Estimated by a model fitted to DFT

{"compound": "tetragonal Hf₂Si(211) grown on rhombohedral RbYS₂(0001)", "method": "surrogate r²SCAN+rVV10", "remark": "this method failed a lab check: work of separation", "work of separation [J/m²]": 0.27}